Predictions of a model fitted to DFT

the Sr3V/a-HfO2 interface, with 2 interfacial O atoms per nm² was studied in ML-r2SCAN (remark: a learned potential made the glass; this method failed a lab check), where its effective work function equals 3.27 eV.

the crystalline MoPd/a-Al2O3 interface was studied in ML-r2SCAN (remark: a learned potential made the glass; this method failed a lab check), where its effective work function equals 4.63 eV.